Estimates, from a fitted model

Each compound, then its ML-estimated bandgap [eV]
SnSe<sub>0.87</sub>O<sub>0.1</sub>I<sub>0.0291</sub>Br<sub>0.0009</sub> 0.92
S<sub>6</sub>Ag<sub>7</sub>Sb 1.14
Rb<sub>2</sub>Co<sub>0.99</sub>Zn<sub>0.01</sub>Se<sub>2</sub> 2.02
Cd<sub>12</sub>Si<sub>17</sub>(Au<sub>4</sub>O<sub>29</sub>)<sub>2</sub> (space group P-4, tetragonal) 2.90
Mn<sub>1.7</sub>Mg<sub>0.3</sub>O<sub>3</sub> 1.79
In<sub>0.53</sub>Ga<sub>0.37</sub>Al<sub>0.1</sub>As<sub>0.25</sub>P<sub>0.75</sub> 1.79
EuS<sub>0.7</sub>O<sub>0.3</sub> (space group Fm-3m, cubic) 1.36
Rb1.54Cu0.8Ti7.2O16 2.34
KBaGdTiS<sub>5</sub> 2.04
Ca(ZnO)2 2.77
YCoSe<sub>3</sub> 0.50
Ba<sub>0.1</sub>Sr<sub>0.9</sub>Sb<sub>2</sub>S<sub>4</sub> 1.77
Sn<sub>2</sub>FeSbO<sub>6</sub> 1.77
Rb2WI6 (space group Fm-3m) 0.97
Ag<sub>1.84</sub>Cu<sub>0.16</sub>In<sub>2</sub>Te<sub>3</sub>Se 0.97
SrNb<sub>0.2</sub>V<sub>0.8</sub>NO<sub>2</sub> 2.09